- As1 O7 P1 Zn2(3 0 -2) surface (Cm): ML-r2SCAN+rVV10 γ_surf 0.98 J/m²
- C2 Nb3 Sn2 V1(11-20) surface (P3m1): an ML model of the study of adsorption in HSE06+D4 (starting from r2SCAN's structures) E_ads(H) from HSE06+D4 -0.79 eV
- stack of two YOBr monolayers: ML-r2SCAN+rVV10 (remark: this method failed a lab check) interfacial work of separation 0.242 J/m²
- Ba2 Cu1 Ni2 (R-3m): ML-r2SCAN K_0 29.2 GPa
- B2 Hf1 Mg3 O8 (P2_1/c): ML-r2SCAN+rVV10 hole mass 5.1 m0
- Cu3Au(111)/ThO2(110) (fluorite type) stack: ML-r2SCAN+rVV10 with HSE06 band edges electron barrier height 3.48 eV
- Ge3 Pt3 Si6 Sr2 Zr1 (R-3m), neutral platinum monovacancy (VPt), Pt-rich: ML-r2SCAN E_form 3.42 eV
- a-In0.19Sb0.18Te0.2Se0.43: ML-r2SCAN with HSE06's shift (remark: a learned potential made the glass; this method failed a lab check) predicted Tauc gap energy E_T 1.12 eV
- monoclinic Te2O5(001) covered by tetragonal Bi2O2Te(112): ML-r2SCAN+rVV10 with HSE06 band edges VBM of Bi2O2Te relative to Te2O5 2.83 eV
- Au1 Ca4 In3 (P4/mmm): ML-r2SCAN K_0 41.1 GPa
- amorphous Al52Hf41Ni7 oxide: ML-r2SCAN+rVV10 (remark: a learned potential made the glass) tensile modulus 153 GPa
- Ag1 Ni8 Sc3(11-20) surface (R3m): ML-r2SCAN WF 4.04 eV